Formula & Space group & Case & Functional & Activation energy for migration [eV] \\
\hline
Lu3Ti2Cu9SiSe15 & Cm, No. 8 & migration of the Cu interstitial, ion charge: 2, path: the easiest & ML-r2SCAN+rVV10 on a learned potential's paths & 0.26 \\
TaMnSi2 & Immm, No. 71 & migration of the Ta interstitial, path: the easiest & ML-r2SCAN on a learned potential's paths & 1.04 \\
Ir3Ge & Pm-3m, No. 221 & migration of the Ir interstitial, path: the easiest & ML-r2SCAN on a learned potential's paths & 0.83 \\
Si5Ta2O12 & C2, No. 5 & Si diffusion via vacancies, ion charge: 3, path: the easiest & ML-r2SCAN+U on a learned potential's paths & 1.94 \\
CaNdCuTe2S & Cmcm, No. 63 & migration of the Cu interstitial, ion charge: 1, path: the easiest & ML-r2SCAN on a learned potential's paths & 0.27 \\
Bi2Se3 & R-3m, No. 166 & migration of the Bi interstitial, ion charge: 3, path: the easiest & ML-r2SCAN+rVV10 on a learned potential's paths & 1.10 \\
SrWO4 & I41/a, No. 88 & migration of the Sr interstitial, ion charge: 2, path: the easiest & ML-r2SCAN on a learned potential's paths & 0.39 \\
TiNb3CoCu2Pt9 & P-4m2, No. 115 & migration of the Pt interstitial, path: the easiest & ML-r2SCAN on a learned potential's paths & 0.72 \\
C15H16O2S2 & Cmcm, No. 63 & O diffusion via vacancies, ion charge: -2, path: the easiest & ML-HSE06 on a learned potential's paths & 1.14 \\
C4H8ClN3O & P21/c & O migration by the vacancy mechanism, charge: -2, path: the easiest & ML-r2SCAN on a learned potential's paths & 1.04 \\
Ti3As4 & C2/m & As migration by the vacancy mechanism, path: the easiest & ML-r2SCAN+rVV10 on a learned potential's paths & 1.14 \\
face-centered cubic V & - & migration of the vanadium interstitial, path: the easiest & ML-r2SCAN on a learned potential's paths & 0.01 \\